Compound  Space group  Method  Permittivity at 633 nm (ε1)
LaCoIn2S  #123  ML-r2SCAN+rVV10  11
In5Rh4Al  P4/mmm  ML-r2SCAN meta-GGA  -3